To the reader: each result here is what a machine-learned model estimates the named functional would give, not a calculation or measurement. Some random noise has been added.

The short answer is that the ML-predicted r2SCAN meta-GGA relaxed adhesion energy (work per area to split the interface, minimized over which surface keeps the impurity) for the indium(101)/Al-terminated Ta2AlC(0001) (211 MAX type) stack with 7.2 atoms of F per square nanometre between the layers (remark: not checked against measurements) is 0.7 J/m^2.
The ML-predicted r2SCAN meta-GGA value of the relaxed work of separation for Ti-terminated pentatitanium trisilicide (0001) (Mn5Si3 type) covered first with a sheet density of 5.6e14 N atoms per cm² and then with strontium(001) (remark: not checked against measurements) is 1.49 J/m^2.
In this work, the interfacial work of separation (both surfaces relaxed, impurity retained by the one that binds it more strongly) for aluminum(111) in contact with TiSi-terminated pentatitanium trisilicide (0001) (Mn5Si3 type) across an interface containing 12.5 B atoms per square nanometre (remark: not checked against measurements) at the ML-predicted r2SCAN meta-GGA level is 2.14 J/m^2.
The ML-predicted r2SCAN+rVV10 data give the work of separation after relaxation for indium(101) on strontium oxide (001) (rock salt type) with 0.23 ML of N trapped beneath the film (remark: this method failed a lab check: a work of adhesion's change between two substrates) as 0.90 J/m^2.
Q: What is the ML-predicted r2SCAN meta-GGA work of adhesion (energy per area to part the interface into relaxed surfaces, leaving the impurity where the energy is lower) for a layer of gold(001) on a substrate of molybdenum diboride (10-14) (rhombohedral molybdenum diboride type) with 11.4 atoms/nm² of F sandwiched between them (remark: not checked against measurements)? A: 0.0 J/m^2.
For thallium(0001) on dititanium nitride (110) (anti-rutile type) with P at a dose of 5.7e14 cm^-2 where the two meet (remark: this method has passed no lab check, and failed one on pairs that react), the ML-predicted r2SCAN+rVV10 impurity-modified work of separation is 1.5 J/m^2.
In the case of iridium(001) in contact with iridium oxide (110) (rutile type) across an interface containing B at 2.5 atoms per nm² (remark: not checked against measurements), the work of separation from ML-predicted r2SCAN meta-GGA is 1.97 J/m^2.
In the case of an overlayer of lead(111) on ruthenium diboride (110) (ruthenium diboride type) with H impurities at 1.4e15 cm⁻² at the buried interface (remark: not checked against measurements), the film-substrate work of separation (including relaxation, with the impurity remaining on the surface where it is more stable) from ML-predicted r2SCAN meta-GGA is 0.08 J/m^2.
For the thallium(0001)-on-Zr-terminated zirconium tin carbide (0001) (211 MAX type) interface carrying 2.9 H atoms per square nanometre (remark: not checked against measurements), ML-predicted r2SCAN meta-GGA gives the film-substrate work of separation (including relaxation, with the impurity remaining on the surface where it is more stable) as 1.7 J/m^2.
Applied to the copper(111)-on-ruthenium dioxide (100) (rutile type) interface carrying 3.6e14 atoms/cm² of O (remark: this method has passed no lab check, and failed one on pairs that react), ML-predicted r2SCAN+rVV10 gives the interfacial work of separation (both surfaces relaxed, impurity retained by the one that binds it more strongly) as about 1.91 J/m^2.
Going by ML-predicted r2SCAN+rVV10, the relaxed film-substrate work of separation for cadmium(0001)/hafnium oxide (110) (polar orthorhombic hafnia structure) with an amount of F equivalent to 1/3 ML between film and substrate (remark: this method failed a lab check: a work of adhesion's change between two substrates) should be 1.7 J/m^2.
The entry for the zinc(0001)/Ti-terminated Ti2AlC(0001) (211 MAX type) junction incorporating 8.9e14 Cl atoms per square centimetre (remark: not checked against measurements) records the ML-predicted r2SCAN meta-GGA work of separation (relaxed separated slabs minus the joined interface, per unit area, with the impurity on its preferred side) as 0.0 J/m^2.
